Estimates, from a fitted model

For each compound: ML-estimated thermal conductivity [W/m·K]; ML-estimated melting point [kelvins]; ML-estimated volume per atom [Å³]
CdIn₂SiO₆ = 4.85 1800 12.22
EuIn2As1.6N0.4 = 2.87 1300 25.2
BaCd4SiGeSe9 = 0.57 1200 27.0
KInI₄ = 0.441 600 44.5
CeYTe3 (Cmcm) = 0.87 1700 32.2
YCuIrO = 17.2 1800 14.95
K2CuP = 1.82 980 26.4
CoAsH4Se6 (Pbca) = 1.60 570 18.95
YNiN = 16.2 1800 14.03
ErYGdYbGe4O14 = 3.05 1900 13.39
Cs₄Te₃H₃O₁₂F = 0.99 880 17.70
SeI₄ = 0.62 380 40.2
Zn3FeS5 (Pnma) = 3.11 1300 19.91
In₀.₁₈Dy₁.₈₂Si₂O₇ = 3.58 2000 12.77
Ca₅Ga₂Sb₆ = 1.38 1300 28.9
AuCoSn = 19.5 1000 16.41